Surrogate-model predictions

According to estimated HSE06, Nb on Si's site next to interstitial H in Si2N2O [Cmc21] has a binding energy of the complex for neutral defects (isolated defects minus complex) of 2.21 eV.
According to ML-HSE06, the Ga–Fe complex (Ga$_\text{Al}$–Fe$_\text{i}$) in θ-aluminum(III) oxide [C2/m] has a binding energy of the complex for neutral defects (isolated defects minus complex) of 0.17 eV.
At the ML-HSE06 level, the C–Ta complex (CTe–TaZn) in ZnTe (zinc telluride) shows a binding energy of the complex for C$_\text{Te}^{2-}$ + Ta$_\text{Zn}^{+}$ → (C$_\text{Te}$–Ta$_\text{Zn}$)$^{-}$ (isolated defects minus complex) of 1.04 eV.
According to ML-predicted HSE06, the Ge–Cu complex (Ge$_\text{Si}$–Cu$_\text{i}$) in α-quartz silicon(IV) oxide [P3$_2$21] has a binding energy of the complex for Ge$_\text{Si}^{0}$ + Cu$_\text{i}^{+}$ → (Ge$_\text{Si}$–Cu$_\text{i}$)$^{+}$ (isolated defects minus complex) of 0.1 eV.
At the estimated HSE06 level, the B–Na complex (B$_\text{Si}$–Na$_\text{i}$) in 4H-carborundum [P6$_3$mc] shows a binding energy of the complex for neutral defects (isolated defects minus complex) of 3.77 eV.
At the estimated HSE06 level, the Al–Cd complex (AlW–CdW) in 2H-tungsten(IV) sulfide [P6$_3$/mmc] shows a binding energy of the complex for Al$_\text{W}^{-}$ + Cd$_\text{W}^{0}$ → (Al$_\text{W}$–Cd$_\text{W}$)$^{-}$ (isolated defects minus complex) of 0.66 eV.
At the ML-estimated HSE06 level, the Ti–O complex (Ti$_\text{W}$–O$_\text{i}$) in 2H-tungsten(IV) selenide shows a binding energy of the complex for n-type limit, E$_F$ = E$_c$ (isolated defects minus complex) of -0.18 eV.
At the ML-predicted HSE06 level, the Al–F complex (Al$_\text{In}$–F$_\text{i}$) in InP (indium monophosphide) shows a binding energy of the complex for Al$_\text{In}^{0}$ + F$_\text{i}^{-}$ → (Al$_\text{In}$–F$_\text{i}$)$^{-}$ (isolated defects minus complex) of 0.19 eV.
At the ML-estimated HSE06 level, the As–Cu complex (AsO–CuLa) in hexagonal lanthanum sesquioxide shows a binding energy of the complex for As$_\text{O}^{-}$ + Cu$_\text{La}^{2-}$ → (As$_\text{O}$–Cu$_\text{La}$)$^{3-}$ (isolated defects minus complex) of 1.02 eV.
According to surrogate HSE06, the Hf–Nb complex (HfIn–NbZn) in InGaZnO$_4$ (indium gallium zinc oxide) [P2/m] (chemically ordered alloy) has a binding energy of the complex for neutral defects (isolated defects minus complex) of -0.11 eV.
At the ML-predicted HSE06 level, the Ag–vacancy complex (AgZn–VZn) in ZnO (zinc monoxide) shows a binding energy of the complex for Ag$_\text{Zn}^{0}$ + Va$_\text{Zn}^{0}$ → (Ag$_\text{Zn}$–Va$_\text{Zn}$)$^{0}$ (isolated defects minus complex) of 0.8 eV.
At the ML-estimated HSE06 level, Re on Be's site next to interstitial vanadium (V, which isn't a vacancy) in wurtzite BeO [P63mc] shows a binding energy of the complex for neutral defects (isolated defects minus complex) of 2.88 eV.